Compound, Space group, Theory, Result
Ni3BIO8, "P-1, No. 2", ML-r2SCAN+U, electron effective mass 0.86 electron masses
Ca2TiHfGe2O10, "P-1, No. 2", ML-r²SCAN, estimated band gap 3.67 eV